Surrogate-model predictions

- tetragonal Sn(101)/hexagonal BaAgSb(10-12): ML-r2SCAN+rVV10 (remark: this method failed a lab check: work of separation) work of separation 1.03 J/m²
- P-3m1 Ta2C(0001) on Pm-3m LaMg(110): ML-r2SCAN+rVV10 work of separation 2.93 J/m²
- cubic LaCd(111)/cubic SrTl(100): ML-r2SCAN+rVV10 work of separation 1.8 J/m²
- Cmcm ZrSi2(010) on P63/mmc Ta2AlC(0001): ML-r2SCAN+rVV10 work of separation 5.35 J/m²
- cubic Mo3Ga(111)/orthorhombic BaH2(001): ML-r2SCAN+rVV10 (remark: this method failed a lab check: work of separation) work of separation 2.04 J/m²
- I4/m Zr5Te4(100) on Cmmm Ta5B6(010): ML-r2SCAN+rVV10 work of separation 2.31 J/m²
- tetragonal MoSi2(001)/cubic LaNi2(100): ML-r2SCAN+rVV10 work of separation 3.59 J/m²
- orthorhombic IrGe(011)/rhombohedral KSmS2(0001): ML-r2SCAN+rVV10 (remark: this method failed a lab check: work of separation) work of separation 0.34 J/m²
- hexagonal WC(10-10)/orthorhombic PbZrO3(011): ML-r2SCAN+rVV10 (remark: this method failed a lab check: work of separation) work of separation 1.18 J/m²
- CaO(110) (rock salt type)/Ag(001) interface: ML-r2SCAN+rVV10 (remark: this method failed a lab check: a work of adhesion's change between two substrates) work of separation 1.21 J/m²
- K-ended KMgF3(001) (cubic perovskite type)/Ru(0001) interface: ML-r2SCAN+rVV10 (remark: this method failed a lab check: a work of adhesion's change between two substrates) work of separation 0.36 J/m²
- cubic ScAs(100)/cubic Mg2Si(111): ML-r2SCAN+rVV10 (remark: this method failed a lab check: work of separation) work of separation 1.01 J/m²
- I41md NbP(001) on P-62m TaN(10-11): ML-r2SCAN+rVV10 work of separation 3.76 J/m²
- Fd-3m HfMo2(100) on R-3m Sb(0001): ML-r2SCAN+rVV10 work of separation 2.81 J/m²
- cubic YP(100)/tetragonal ZnSnAs2(100): ML-r2SCAN+rVV10 (remark: this method failed a lab check: work of separation) work of separation 1.14 J/m²
- cubic BaZrO3(100)/tetragonal Ca4Sb2O(001): ML-r2SCAN+rVV10 work of separation 0.89 J/m²
- cubic LuIr2(110)/trigonal Mg3Nb6O11(11-20): ML-r2SCAN+rVV10 (remark: this method failed a lab check: work of separation) work of separation 2.58 J/m²
- cubic Ni3Si(110)/monoclinic Nb2O5(100): ML-r2SCAN+rVV10 (remark: this method failed a lab check: work of separation) work of separation 1.89 J/m²
- hexagonal ThIr5(0001)/hexagonal NbSi2(10-10): ML-r2SCAN+rVV10 work of separation 5.51 J/m²
- C-ended Ti3AlC(111) (antiperovskite type)/Be(0001) interface: ML-r2SCAN+rVV10 (remark: this method has passed no lab check, and failed one on pairs that react) work of separation 3.87 J/m²
- cubic FeNi3(110)/tetragonal CuGaSe2(101): ML-r2SCAN+rVV10 (remark: this method failed a lab check: work of separation) work of separation 2.06 J/m²
- orthorhombic CrB(111)/cubic LaSe(100): ML-r2SCAN+rVV10 work of separation 1.99 J/m²
- cubic CoSi(100)/rhombohedral Y6WO12(01-12): ML-r2SCAN+rVV10 (remark: this method failed a lab check: work of separation) work of separation 1.17 J/m²
- P63/mmc Zr(0001) on Fm-3m Ir(110): ML-r2SCAN+rVV10 work of separation 6.52 J/m²
- cubic YPt2(110)/cubic LuMg(100): ML-r2SCAN+rVV10 work of separation 4.22 J/m²
- orthorhombic Ru2Si(010)/cubic Y2O3(110): ML-r2SCAN+rVV10 (remark: this method failed a lab check: work of separation) work of separation 1.48 J/m²
- cubic Fe(110)/hexagonal BaAg5(10-10): ML-r2SCAN+rVV10 work of separation 2.41 J/m²
- Ga2O3(11−20) (corundum structure)/Zn(0001) interface: ML-r2SCAN+rVV10 (remark: this method failed a lab check: a work of adhesion's change between two substrates) work of separation 0.67 J/m²
- Im-3m Nb(111) on P6/mmm LaGa2(10-11): ML-r2SCAN+rVV10 work of separation 2.84 J/m²
- Cmcm LaRh(010) on Pm-3m ScAl3(110): ML-r2SCAN+rVV10 work of separation 2.29 J/m²
- tetragonal Nb4N5(001)/cubic NaBr(100): ML-r2SCAN+rVV10 (remark: this method failed a lab check: work of separation) work of separation 0.51 J/m²
- cubic Ag(111)/orthorhombic Ti9Se2(010): ML-r2SCAN+rVV10 work of separation 1.82 J/m²